To the reader: each result here is what a machine-learned model estimates the named functional would give, not a calculation or measurement. Some random noise has been added.

The value we adopt for the estimated r2SCAN relaxed work of separation (cost per unit area of detaching the film, with the impurity on the more favourable face) of an interface holding a sheet density of 6.8e14 S atoms per cm² between Cu(111) and ZrN(110) (rock salt structure) (remark: not checked against measurements) is 1.1 J/m².
Density functional theory with estimated r2SCAN+rVV10 puts the relaxed work of separation (cost per unit area of detaching the film, with the impurity on the more favourable face) for Fe(110) on Sc2O3(110) (bixbyite structure) with an amount of C equivalent to 0.42 ML trapped beneath the film (remark: this method failed a lab check: a work of adhesion's change between two substrates) at 1.1 J/m².
According to estimated HSE06, the binding energy (separated minus paired, all defects neutral) for Be occupying one Ge site next to an interstitial vanadium atom in germanium equals about 2.04 eV.
For Bi occupying one O site and Si at a site normally held by O side by side in HfO2 (Pca21), we find the estimated HSE06 pair stabilization energy (energy saved by combining two neutral defects into a neutral complex) to be 0.7 eV.
The estimated HSE06 number for the binding energy (energy released when two neutral defects form a neutral pair) of the 1NN complex of a single F atom replacing N with interstitial Pt in BN (P63/mmc) is 5.4 eV.
Estimated r2SCAN dopant segregation energy (best interface site relative to the semiconductor interior, negative if the interface is preferred) for the HfGe (FeB type)/Si(001) interface with Mg on a host lattice site (remark: an idealized interface): about -3.3 eV.
The pair binding strength (energy by which the neutral pair lies below its separate neutral constituents) for the first-neighbour pair formed by a vacancy left by a missing O atom and the P-on-Si substitution in HfSiO4 (I41/amd), according to estimated HSE06, is 1.4 eV.
For reference, the estimated HSE06 incremental interstitial binding energy for Au at an interstitial site bound to a dopant-vacancy complex of composition Se2V in silicon (remark: all defects neutral) is 4.04 eV.
Based on estimated HSE06, the association energy (energy released on pairing, with all species neutral) for a single Hf atom replacing Sn with the Nb interstitial as its nearest neighbour in SnO (P4/nmm) is estimated at -0.3 eV.
